Estimates, from a fitted model

# ML-estimated bulk modulus [GPa]; ML-estimated volume per atom [Å³]
TlSe14: 16 27.9
As₄ClH₄NO₆: 25 13.14
Sc0.64Zr0.4F3.36: 63 15.81
HoOP₄: 73 18.06
Ga₇Pd₈ intermetallic: 150 14.82
Cl₂CuO₆: 19 14.18
K4Fe3C8N10: 28 17.30
Fe₃P₀.₇₅S₀.₂₅: 150 11.79
HoSTe: 62 25.8
O₉Pr₂Si₂Tl₄: 54 17.10
BaS2O5: 28 16.04
Ga₀.₃In₀.₇O₂H: 120 9.60
cesium rhodium sulfide Cs₂Rh₂S₉: 22 25.6
aluminum calcium oxide Al₁.₇Ca₀.₃O: 100 13.88
lithium molybdenum nitride Li₂Mo₃N: 170 13.13
iridium chromium oxide Ir₀.₄Cr₀.₆O₂: 260 9.97
Tm2ZnCr2Ir2S11: 90 18.60
copper indium selenide Cu₃InSe₃: 52 20.7
zinc cadmium oxide ZnCdO₂: 130 12.93
Ti0.06V0.94: 160 14.03
Li₂.₃₇Sn₀.₆₃ intermetallic: 27 17.77
scandium yttrium nitride Sc₀.₈Y₀.₂N (Fm3̄m): 210 11.91
ZrCo₄In intermetallic (F4̄3m): 160 13.84
samarium bismuth iridium oxide Sm₁.₈₈Bi₀.₁₂Ir₂O₇: 200 12.43